Output of a DFT surrogate for real and hypothetical materials:

Ce₃Ba₄O₁₀ in I4/mmm, No. 139 was studied in ML-r²SCAN (remark: without LO-TO splitting), where its highest-frequency Γ mode without LO–TO splitting equals 631 1/cm.

Hf₃C₂O₆ in P1̄, No. 2 was studied in ML-r2SCAN+rVV10 (remark: without LO-TO splitting), where its highest-frequency Γ mode without LO–TO splitting equals 1396 1/cm.

apatite-type Sr₅As₃O₁₂F was studied in ML-r²SCAN (remark: without LO-TO splitting), where its highest-frequency Γ mode without LO–TO splitting equals 873 1/cm.

MnLa₂N₃ in Immm, No. 71 was studied in ML-r²SCAN (remark: without LO-TO splitting), where its highest-frequency Γ mode without LO–TO splitting equals 533 1/cm.

Within ML-PBE0, SrBrF5 in Cm (remark: without LO-TO splitting) is found to have a highest-frequency Γ mode without LO–TO splitting of 570 1/cm.

Na2Sr3Se2O12 in C2 was studied in ML-r²SCAN (remark: without LO-TO splitting), where its highest-frequency Γ mode without LO–TO splitting equals 927 1/cm.

Within ML-r2SCAN+U, K3Sr7Mn5O19 in Pnnm (remark: without LO-TO splitting) is found to have a highest-frequency Γ mode without LO–TO splitting of 781 1/cm.

Within ML-r²SCAN, CaGe3SnO9 in P-6c2 (remark: without LO-TO splitting) is found to have a highest-frequency Γ mode without LO–TO splitting of 916 1/cm.

NiCoFeO4 in P4122 was studied in ML-r2SCAN+U (remark: without LO-TO splitting), where its highest-frequency Γ mode without LO–TO splitting equals 676 1/cm.

Within ML-r2SCAN+U, MoReCoO₆ in Pc, No. 7 (remark: without LO-TO splitting) is found to have a highest-frequency Γ mode without LO–TO splitting of 836 1/cm.

Ga₂Mg₂O₅ in Ima2, No. 46 was studied in ML-r²SCAN (remark: without LO-TO splitting), where its highest-frequency Γ mode without LO–TO splitting equals 755 1/cm.

Within ML-r²SCAN, Cd₂TeO₃F₂ in Pnma, No. 62 (remark: without LO-TO splitting) is found to have a highest-frequency Γ mode without LO–TO splitting of 773 1/cm.

Within ML-r²SCAN, AuGd₃GeS₇ in Imma, No. 74 (remark: without LO-TO splitting) is found to have a highest-frequency Γ mode without LO–TO splitting of 416 1/cm.

Within ML-r²SCAN, Ag₁₁BaGe₂SbP₂ in P3̄m1, No. 164 (remark: without LO-TO splitting) is found to have a highest-frequency Γ mode without LO–TO splitting of 286 1/cm.

Within ML-r2SCAN+U, CuFe₂CaF₁₂ in C2/m, No. 12 (remark: without LO-TO splitting) is found to have a highest-frequency Γ mode without LO–TO splitting of 640 1/cm.

SiCr(PO4)2 in P-1 was studied in ML-r2SCAN+U (remark: without LO-TO splitting), where its highest-frequency Γ mode without LO–TO splitting equals 1268 1/cm.